Machine-learning estimates, not calculations

Pb(001) on Ti2N(101) (anti-rutile structure) by ML-estimated r2SCAN+rVV10 (remark: this method has passed no lab check, and failed one on pairs that react) → interfacial work of separation 1.8 J m⁻²
P63/mmc BN(0001) on C2/m Sc2Si2O7(110) by ML-estimated r2SCAN+rVV10 → interfacial work of separation 0.3 J m⁻²
cobalt aluminide (110) coating on Sc-terminated scandium diboride (11$\bar{2}$1) (aluminium diboride type) by ML-estimated r2SCAN+rVV10 (remark: this method has passed no lab check, and failed one on pairs that react) → interfacial work of separation 2.3 J m⁻²
P42/n Hf3Ge(100) on Pm-3m NbIr3(100) by ML-estimated r2SCAN+rVV10 → interfacial work of separation 5.5 J m⁻²